ML-DFT (r2SCAN) gives a neutral vacant N site in trigonal Sc6Zr2N (space group P-3m1, No. 164) (N-rich) a formation energy of 4.3 eV.

ML-DFT (r2SCAN) predicts that a neutral Fe vacancy in ThFe2As2 (space group I4/mmm) (Fe-rich) has a formation energy of 0.0 eV.

ML-DFT (r2SCAN) predicts that a neutral vacant O site in triclinic La8GdTi3Ru4O24 (space group P-1, No. 2) (O-rich) has a formation energy of 4.8 eV.

ML-DFT (r2SCAN) predicts that a neutral vacant Sc site in hexagonal ScGaS3 (space group P61, No. 169) (Sc-rich) has a formation energy of 8.4 eV.

ML-DFT (r2SCAN) predicts that a neutral vacant Zr site in tetragonal Zr5Os4Pd (space group P4/mmm, No. 123) (Zr-rich) has a formation energy of 2.9 eV.

ML-r²SCAN+rVV10 gives a neutral vacant Cu site in orthorhombic Y3In4CuTe4S10 (space group Ibca, No. 73) (Cu-rich) a formation energy of 0.8 eV.

ML-DFT (r2SCAN) predicts that a neutral vacant O site in orthorhombic KLuPb2O6 (space group Pmn21, No. 31) (O-rich) has a formation energy of 1.8 eV.

ML-DFT (r2SCAN) predicts that a neutral vacant Ti site in cubic Ni3Ti (space group Pm-3m, No. 221) (Ti-rich) has a formation energy of 3.5 eV.

ML-DFT (r2SCAN) gives a neutral vacant Pt site in tetragonal ScPtAg2 (space group I4/mmm, No. 139) (Pt-rich) a formation energy of 2.3 eV.

ML-DFT (r2SCAN) gives a neutral vacant Cu site in monoclinic Tl3Zr4Cu14 (space group C2, No. 5) (Cu-rich) a formation energy of 0.7 eV.

ML-DFT (r2SCAN) gives a neutral vacant Te site in tetragonal Ba6Fe25Te27 (space group P-4m2, No. 115) (Te-rich) a formation energy of 2.3 eV.

ML-DFT (r2SCAN) predicts that a neutral vacant Sc site in hexagonal ScPdSn (space group P-62m, No. 189) (Sc-rich) has a formation energy of 2.7 eV.

ML-DFT (r2SCAN) gives a neutral vacant In site in orthorhombic In3Bi3S7 (space group Pma2, No. 28) (In-rich) a formation energy of 0.6 eV.

ML-DFT (r2SCAN) predicts that a neutral vacant N site in orthorhombic Lu3ZrN4 (space group Cmmm, No. 65) (N-rich) has a formation energy of 4.5 eV.

ML-DFT (r2SCAN) gives a neutral Sc vacancy in Sc2Y (space group I41/amd) (Sc-rich) a formation energy of 1.7 eV.

ML-DFT (r2SCAN) gives a neutral vacant W site in tetragonal W2Zn5 (space group P4/mbm, No. 127) (W-rich) a formation energy of 1.3 eV.

ML-DFT (r2SCAN) gives a neutral Pr vacancy in CaPr2 (space group P63/mmc) (Pr-rich) a formation energy of 1.4 eV.

ML-DFT (r2SCAN) gives a neutral O vacancy in BaCu4O5 (space group P4/m) (O-rich) a formation energy of 2.3 eV.

ML-DFT (r2SCAN) gives a neutral vacant Pt site in orthorhombic BaPtSn (space group Pnma, No. 62) (Pt-rich) a formation energy of 1.9 eV.

ML-DFT (r2SCAN) predicts that a neutral vacant O site in monoclinic Ge2O(AsO4)2 (space group C2/m, No. 12) (O-rich) has a formation energy of 2.0 eV.

ML-DFT (r2SCAN) predicts that a neutral vacant W site in orthorhombic W2P (space group Pmmn, No. 59) (W-rich) has a formation energy of 0.8 eV.

ML-DFT (r2SCAN) predicts that a neutral vacant S site in orthorhombic Mg5S4 (space group Pnma, No. 62) (S-rich) has a formation energy of 4.3 eV.

ML-DFT (r2SCAN) gives a neutral vacant Ga site in tetragonal Pd9PtGa2 (space group P4/mmm, No. 123) (Ga-rich) a formation energy of 2.8 eV.

ML-DFT (r2SCAN) predicts that a neutral vacant O site in orthorhombic Bi2Mo2O9 (space group Pbcn, No. 60) (O-rich) has a formation energy of 3.5 eV.

ML-DFT (r2SCAN) predicts that a neutral Pt vacancy in Ti2Pt (space group P-3m1) (Pt-rich) has a formation energy of 3.9 eV.

ML-DFT (r2SCAN) gives a neutral vacant Tc site in cubic Zr2TcIn (space group Fm-3m, No. 225) (Tc-rich) a formation energy of 1.7 eV.

ML-r²SCAN+rVV10 gives a neutral vacant Cu site in tetragonal Mg5Cu4Ru (space group P4/mmm, No. 123) (Cu-rich) a formation energy of 0.5 eV.

ML-DFT (r2SCAN) predicts that a neutral vacant N site in cubic RhN (rhodium mononitride) (space group F-43m, No. 216) (N-rich) has a formation energy of 0.2 eV.

ML-r²SCAN+U predicts that a neutral vacant Cr site in monoclinic Ba3Cr2O8 (barium chromate(V)) (space group C2, No. 5) (Cr-rich) has a formation energy of 8.0 eV.

ML-DFT (r2SCAN) predicts that a neutral vacant Co site in orthorhombic CoSi (cobalt monosilicide) (space group Immm, No. 71) (Co-rich) has a formation energy of 1.6 eV.

ML-DFT (r2SCAN) gives a neutral C vacancy in LaCrC2 (space group P63/mmc) (C-rich) a formation energy of 1.0 eV.

ML-r²SCAN+rVV10 gives a neutral vacant Mg site in rhombohedral MgCd4Se5 (space group R3m, No. 160) (Mg-rich) a formation energy of 5.3 eV.